Compound; Symmetry; Method; Result
tetragonal Hf6Ti6Cu5Pd2Au5; P4/nmm, no. 129; ML-r²SCAN; S-wave velocity VS 2.30 km s⁻¹
Ba3Y6Zn3NF27; P-1; ML-r2SCAN+rVV10; electron effective mass along [001] 1.12 m_e